Neural-network predictions for known or invented materials (not calculations):

- tetragonal CNTi2 in P4/mmm, (203) slab: an ML model of the study of adsorption in HSE06+D4 (starting from r2SCAN's structures) ΔE_F* (HSE06+D4) -1.07 eV